These calculated values have been blurred a little, so none is exact

α-Al2O3 (space group R-3c), C on Al's site next to Hf on Al's site by approximate HSE06 (remark: C_Al–Hf_Al(0) has rearranged away from the named sites; C_Al–Hf_Al(-2) has rearranged away from the named sites) -> 0/-2 level relative to the VBM 5.95 eV
LiTaO3 (space group R3c), interstitially diffusing Ru in charge state +4, rhombohedral, unpaired electrons: 2 by approximate HSE06 (remark: In r2SCAN the search met a form with two or more host atoms on other elements' sites, 1.9 eV under the path's top) -> migration enthalpy (in all three dimensions) 2.84 eV
Y2O3, Sn atom at an interstitial site carrying total charge 0, bixbyite by approximate r2SCAN (remark: The lowest form's or the saddle's largest moves, in the smaller cell and then in HSE06, add up to over 0.8 Å, so HSE06's value is less sure) -> long-range migration barrier (in all three dimensions) 1.23 eV
monoclinic HfO2, Ba_Hf-Si_Hf complex by approximate HSE06 (remark: some electrons of Si_Hf(-2) may be the host's own) -> Fermi-level-dependent binding energy at the conduction band's bottom -0.12 eV
diamond cubic Si, S_Si substitutional defect and B occupying one Si site side by side by approximate HSE06 -> binding energy of the pair in charge state +1 0.86 eV
wurtzite AlN (space group P63mc), S on N's site next to Ti on Al's site by approximate HSE06 -> transition level below conduction band (+2/+1) 2.78 eV
monoclinic ZrO2 (space group P21/c), C_O-Ta_Zr complex by approximate HSE06 -> pair binding energy for a Fermi level at mid-gap -0.38 eV
beta-Ga2O3, substitutional S on the O site and Al at a site normally held by Ga on neighbouring sites by approximate HSE06 (remark: the host may rearrange around Al_Ga–S_O(+4); S_O(+4) may not be converged; the host may rearrange around S_O(+4)) -> binding energy (positive if they attract) (Al_Ga(0) + S_O(+4) → Al_Ga–S_O(+4)) -0.3 eV